# Values estimated by a neural network (not calculations)

1. trigonal Ca3Cu2Ag2Te4 (P-3m1): ML-HSE06 electronic contribution to the dielectric constant 8
2. monoclinic Tl3MnS3 (P2_1/c): ML-r2SCAN+U bulk modulus B_0 18 GPa
3. ZrNi2Si2 on an InAlAs2 (001) substrate: ML-r2SCAN with HSE06 band edges (remark: this method failed a lab check) Schottky barrier Φ_n 0.6 eV
4. rhombohedral LaCu3O6 (R-3), temperature: 300: ML-r2SCAN average lattice thermal conductivity κ_L at 300 K without isotope scattering (Boltzmann transport equation, r2SCAN) 7 W/m·K
5. MgIr4Au4 (I4/mmm), (103) surface: ML-r2SCAN work function Φ 4.8 eV
6. tetragonal Li2MgBr4 (110) surface (I4/mmm), from the bulk band edges: ML-r2SCAN+rVV10 IP 7.4 eV
7. cubic Pt (110) deposited on hexagonal CdS (10-10): ML-r2SCAN+rVV10 with HSE06 band edges (remark: this method failed a lab check) Schottky barrier Φ_n 0.5 eV
8. PtHf on amorphous SiO2: ML-r2SCAN (remark: a learned potential made the glass; this method failed a lab check) WF_eff 3.8 eV
9. non-crystalline In0.45Ga0.34Sn0.21O1.6: ML-r2SCAN+rVV10 (remark: a learned potential made the glass) Young's modulus E 116 GPa
10. hexagonal WN (0001) deposited on cubic GaN (111)A: ML-r2SCAN+rVV10 with HSE06 band edges (remark: this method failed a lab check) Schottky barrier Φ_n 1.0 eV
11. trigonal Tb7Cu3Te12 (P31m): ML-HSE06+D3 (remark: 4f levels left out) predicted E_g 1.0 eV
12. Ba2MnCN2 (P1): ML-r2SCAN (remark: without LO-TO splitting) highest phonon wavenumber at q = 0 (without LO–TO splitting) 1557 cm-1
13. LiNbO3-type NiTiO3 (32-51) surface: ML-r2SCAN+U IP 6.6 eV
14. orthorhombic CsFeCl4 (Pnna): ML-r2SCAN+U+rVV10 and HSE06 electronic contribution to the dielectric constant 2.8
15. cubic SrCl2 (110)/cubic Ge (100) interface: ML-r2SCAN+rVV10 (remark: this method failed a lab check) work of separation per unit area 0.4 J/m²
16. rhombohedral CrTi3Sn2(PO4)6 (R3): ML-r2SCAN+U effective mass of holes 27 m₀
17. In0.3125Al0.6875As0.6875Sb0.3125/AlAs interface, strained to GaP (001): ML-HSE06+SOC (remark: this method failed a lab check) VBO (In0.3125Al0.6875As0.6875Sb0.3125 relative to AlAs) 1.0 eV
18. Sr2La2O5 (P21): ML-r2SCAN conduction-band effective mass 0.9 m₀
19. non-crystalline La0.47Se0.53: ML-r2SCAN with HSE06's shift (remark: a learned potential made the glass; this method failed a lab check) predicted optical gap E_opt from Tauc extrapolation 2.7 eV
20. Ti6TaV3O22 (P1), Ti and Ta on each other's sites, charge: 0: ML-r2SCAN E_f (close antisite pair) -0.1 eV
21. tetragonal AgMg2InS4 (I-42m), Sr-for-Ag substitution: ML-HSE06 (remark: further charges may be stable) (+/0) CTL above the VBM 2.8 eV
22. SrGa2O4 (P21/c), interstitial H, in the growth that favours it most: ML-r2SCAN with HSE06 band edges (remark: further charges may be stable) formation energy (E_F = E_g/2) 0.1 eV
23. monoclinic CaZnSi2O6 (C2/c): ML-HSE06, on the structure from r2SCAN+U electronic contribution to the dielectric constant 2.9
24. monoclinic Be2GaSi2N5 (Cc): ML-r2SCAN (remark: without LO-TO splitting) highest phonon wavenumber at q = 0 (without LO–TO splitting) 964 cm-1